ML-r²SCAN predicts that Zr₄W₃Ta₃Re₂ (11-20) (space group R-3m, #166) has a surface energy γ of 2.94 J m⁻². ML-r²SCAN predicts that Ra7CdTa32O88 (space group P312) has a predicted energy gap of 3.89 eV. ML-r2SCAN+rVV10 gives Rb₃Y₂SbSe₆ (space group C2/m, #12) a hole effective mass m_p* of 1.88 m_e. ML-GGA-PBEsol predicts that SrPdAl₃ (110) (space group Cmcm, #63) has an E_vac − E_F of 3.69 eV. ML-DD-RSH-CAM gives a substitutional Se impurity at the As site in tetragonal As₂O₅ (remark: further charges may be stable) an E(+1/0) - E_VBM of 4.23 eV. ML-r2SCAN with HSE06 band edges gives the H-terminated diamond(111)–WIr interface (remark: this method failed a lab check) an electron barrier height of 4.67 eV. ML-r²SCAN predicts that MgZr₂H₆ (space group P-3m1, #164) has a heat of formation of -0.49 eV atom⁻¹. ML-r2SCAN with HSE06 band edges predicts that In vacancy in Sc3InTe6 (space group R3) (in the growth that favours it most) (remark: further charges may be stable) has a ΔH_f (E_F = E_VBM + E_g/2) of 0.92 eV.